tetragonal Tl2SiO5 (space group #85); ML-r2SCAN + spin-orbit coupling; spin splitting of the valence band 0.0 meV
triclinic C6H15ClN2S (space group #2); ML-r2SCAN + spin-orbit coupling; spin splitting of the valence band 0.0 meV
Zn4PF5 (space group C2/m); ML-r2SCAN + spin-orbit coupling; spin splitting of the valence band 0.0 meV
orthorhombic Sr6Zn2TeO7 (space group #71); ML-r2SCAN + spin-orbit coupling; spin splitting of the valence band 0.0 meV